| Formula | Symmetry | Functional | Index of refraction for c-polarized light (589 nm) |
|---|---|---|---|
| NaLuO2 | R-3c | ML-r2SCAN shifted to the HSE06 gap | 1.77 |
| UBiRbCl6 | P-31c, no. 163 | ML-r2SCAN+U shifted to the HSE06 gap | 1.74 |
| CuN4S4Cl2 | Pnma, no. 62 | ML-r2SCAN+rVV10 shifted to the HSE06 gap | 2.17 |
| Fr2C(IO3)6 | R-3 | ML-r2SCAN shifted to the HSE06 gap | 2.03 |
| Zn2BeCl6 | C2/c | ML-r2SCAN+rVV10 shifted to the HSE06 gap | 1.74 |
| chalcopyrite ZnSiSb2 | - | ML-r2SCAN+rVV10 shifted to the HSE06 gap | 4.69 |
| OsNa4O5 | I4/m, no. 87 | ML-r2SCAN shifted to the HSE06 gap | 2.16 |
| InLiSrP2 | C2/m, no. 12 | ML-r2SCAN shifted to the HSE06 gap | 3.33 |
| CsAs | P212121, no. 19 | ML-r2SCAN+rVV10 shifted to the HSE06 gap | 2.80 |
| ordered MoSe0.5S1.5 | Cm, no. 8 | ML-r2SCAN shifted to the HSE06 gap + SOC | 3.53 |
| GeRuSe2O10 | R3m, no. 160 | ML-r2SCAN shifted to the HSE06 gap | 2.04 |
| Sr3Th3WN8 | R-3m | ML-r2SCAN shifted to the HSE06 gap | 2.61 |